Surrogate-model predictions

| Compound | Theory | Remark | Work of separation [J/m²] |
|---|---|---|---|
| P-6m2 WC(10-10) on Fd-3m Mg2GeO4(110) | estimated r2SCAN+rVV10 | this method failed a lab check: work of separation | 1.37 |
| Pt(111)/Co-ended FeSi-type CoSi(111) stack | estimated r2SCAN+rVV10 | this method has passed no lab check, and failed one on pairs that react | 3.84 |
| Im-3m Li(100)/Pm-3n Mo3Ge(100) interface | estimated r2SCAN+rVV10 | - | 2.24 |
| P4/mmm BaNb4O6(001)/F-43m LiZnP(110) interface | estimated r2SCAN+rVV10 | this method failed a lab check: work of separation | 0.91 |